Surrogate-model predictions

Q: What does estimated r²SCAN+rVV10 give for the TiRu(110) (Pm-3m)/chromium(100) (Im-3m) interface?
A: The work of separation is 3.61 J/m2.

Task: estimate the estimated r²SCAN+rVV10 result for I4/mmm VNi3(101) on P63/mmc LaSeF(10-10) (remark: this method failed a lab check: work of separation).
Answer: work of separation 0.86 J/m2